Crystal, Symmetry, Method, Interband imaginary permittivity ε″ at 3 eV
MgTaAgIn, P31m, ML-r2SCAN, 15.2